formula & method & interface energy E_int [J/m2] \\
\hline
interface between Zr3In and Si(111), with interfacial La & ML-r2SCAN meta-GGA & -0.53 \\